the a-SiO2/a-HfO2 interface with Pa–In oxide interlayer (cation ratio 75:25) was studied in ML-DFT-r2SCAN (remark: a learned potential made the glass; this method failed a lab check; the HfO2 is largely crystalline), where its threshold-voltage change (ΔV_TH) equals -0.175 V.
Within ML-DFT-r2SCAN, the a-SiO2/a-HfO2 interface with Cs–Tb oxide interlayer (cation ratio 75:25) (remark: a learned potential made the glass; this method failed a lab check; the HfO2 is largely crystalline) is found to have a threshold-voltage change (ΔV_TH) of -1.762 V.
Within ML-DFT-r2SCAN, the a-SiO2/a-HfO2 interface with Ta–Te oxide interlayer (cation ratio 75:25) (remark: a learned potential made the glass; this method failed a lab check; the HfO2 is largely crystalline) is found to have a threshold-voltage change (ΔV_TH) of -0.527 V.
amorphous SiO2/HfO2 with an oxide layer of P, at 10.9×10¹⁴ cations/cm² was studied in ML-DFT-r2SCAN (remark: a learned potential made the glass; this method failed a lab check; the HfO2 is largely crystalline), where its threshold-voltage change (ΔV_TH) equals -0.478 V.